ML estimates for possibly hypothetical materials:

Ba2 O8 Sb2 Sr1 (space group No. 1) | ML-DFT (r2SCAN) | ε_s: 14